Machine-learning estimates, not calculations

I4_1/amd Sn(100)/Pmn2_1 Cu2ZnSiS4(110) by surrogate r²SCAN+rVV10 (remark: this method failed a lab check: work of separation) → work of separation 0.44 J/m²
Im-3m V(100)/Fm-3m Ir2P(110) by surrogate r²SCAN+rVV10 → work of separation 5.01 J/m²
CuAu(101) bonded to Sr-ended SrVO3(001) by surrogate r²SCAN+rVV10 (remark: this method has passed no lab check, and failed one on pairs that react) → work of separation 1.16 J/m²
Cmc2_1 HfGeTe4(010)/P6_3/mmc SrIn2P2(0001) by surrogate r²SCAN+rVV10 → work of separation 0.75 J/m²